crystal & symmetry & method & remark & result \\
\hline
a-W-Sn-Al-O (cation ratio W:Sn:Al = 51:39:10) & - & ML-r²SCAN+rVV10 & a learned potential made the glass & E$_{form}$ -2.12 eV atom⁻¹ \\
ordered CoIn$_{0.5}$Al$_{0.5}$(110) surface & Fm$\bar{3}$m, no. 225 & an ML model of the study of adsorption in HSE06 (starting from r²SCAN's structures) & - & E$_{ads}$ of CO (HSE06) -2.18 eV \\
Nd2ScSi2 & P4/mbm & ML-r2SCAN meta-GGA & - & bulk modulus K 78 GPa \\
La4TaTe4PSe & Immm & ML-r2SCAN meta-GGA & - & estimated VBM–CBM gap 0.00 eV \\